{"formula": "C12H8Nb4S2 (1 1 -1) surface", "sg": "P2_1/c, no. 14", "xc": "ML-r2SCAN+rVV10", "ionization potential [eV]": 4.52}
{"formula": "Cs2NaPTe3", "sg": "P4mm, no. 99", "xc": "ML-r2SCAN+rVV10", "estimated band gap [eV]": 1.14}
{"formula": "lanthanum stannate pyrochlore", "xc": "ML-DFT-r2SCAN", "mean lattice thermal conductivity with one isotope of each element at 300 K by the Boltzmann equation in r2SCAN [W/(m K)]": 7.1}
{"formula": "cubic SrTe(100) with a hexagonal BeO(10-10) overlayer", "xc": "ML-r2SCAN+rVV10 with HSE06 band edges", "valence offset (film less substrate) [eV]": -3.77}